Machine-learning estimates, not calculations

- film of cubic copper (110) on tungsten (100) [Im-3m]: surrogate r2SCAN+rVV10 work of interfacial separation 4.4 J m-2
- Pnma MoGe2(001) on I41/amd CaCrO4(100): surrogate r2SCAN+rVV10 (remark: this method failed a lab check: work of separation) work of interfacial separation 1.5 J m-2
- film of tetragonal Hf3Si2 (110) on cubic potassium chloride (110): surrogate r2SCAN+rVV10 (remark: this method failed a lab check: work of separation) work of interfacial separation 0.7 J m-2
- Fm-3m ZrN(100) on Fm-3m PbTe(100): surrogate r2SCAN+rVV10 (remark: this method failed a lab check: work of separation) work of interfacial separation 1.1 J m-2
- film of cubic HfIr3 (100) on orthorhombic silver sulfate (011): surrogate r2SCAN+rVV10 (remark: this method failed a lab check: work of separation) work of interfacial separation 2.3 J m-2
- P63/mmc PdTe(10-10) on P213 PdGa(110): surrogate r2SCAN+rVV10 work of interfacial separation 1.7 J m-2
- film of cubic zinc sulfide (110) on orthorhombic Ca2Ga2O5 (010): surrogate r2SCAN+rVV10 work of interfacial separation 1.3 J m-2
- film of cubic V3Sb (110) on rhombohedral indium borate (10-11): surrogate r2SCAN+rVV10 (remark: this method failed a lab check: work of separation) work of interfacial separation 2.8 J m-2